## NiBeO2 in Pna21, at 300 K
ML-DFT-r2SCAN results
median free path of the heat carriers: 98 nm